Formula, Space group, System, Functional, Remark, Result
"a-Si–Y–Al–O (16.5 at.% Si, 13.9 at.% Y, 6.2 at.% Al and 63.3 at.% O)", -, -, an ML model of a learned potential, -, ρ 3.56 g/cm^3
orthorhombic MgSiAs2, "Pna21, No. 33", vacant arsenic site, ML-HSE06 hybrid DFT, further charges may be stable, (0/+1) charge transition level above the VBM 0.67 eV